the (11-23) rhombohedral CaY2Ni9 surface in R3m was studied in ML-r2SCAN, where its work function equals 3.5 eV.
Within ML-r2SCAN, the (0001) surface of ScNb8Pt9W in R3m is found to have a work function of 4.3 eV.
the (1 0 0) tetragonal SrB4 surface in P4/mbm was studied in ML-r2SCAN, where its work function equals 3.1 eV.
Within ML-r2SCAN, the (12-30) surface of Ti2Co12P7 in P-6 is found to have a work function of 4.5 eV.
the (2 1 0) tetragonal YHf2Rh3 surface in P4/mmm was studied in ML-r²SCAN+rVV10, where its work function equals 3.6 eV.
the (1 1 0) orthorhombic ThCr2Si2 surface in Fddd was studied in ML-r2SCAN, where its work function equals 3.8 eV.
Within ML-PBEsol, the (010) surface of Pd4IrH5 in Pna21 is found to have a work function of 5.1 eV.
the (0001) hexagonal CaZrB4 surface in P6/mmm was studied in ML-r2SCAN, where its work function equals 3.1 eV.
Within ML-r2SCAN, the (4 0 1) monoclinic La6IrTe5 surface in C2/m is found to have a work function of 3.0 eV.
Within ML-r2SCAN, the (1 1 0) tetragonal Te3Co2 surface in P4/mmm is found to have a work function of 4.8 eV.
the (1 0 3) tetragonal VRh2Al3 surface in P4/mmm was studied in ML-r2SCAN, where its work function equals 4.7 eV.
Within ML-r2SCAN, the (31-1) surface of Sr3PdAl2 in C2/m is found to have a work function of 2.8 eV.
The (011) surface of Nb7B4N4 in Immm was studied in ML-r2SCAN, where its work function equals 3.8 eV.
the (1 1 0) orthorhombic YZr4N5 surface in Immm was studied in ML-r2SCAN, where its work function equals 1.9 eV.
the (1 0 0) tetragonal FeO2 surface in I41/amd was studied in ML-r²SCAN+rVV10, where its work function equals 6.3 eV.
Within ML-r²SCAN+rVV10, the (1 1 4) tetragonal Au6InAl2 surface in I4/mmm is found to have a work function of 4.8 eV.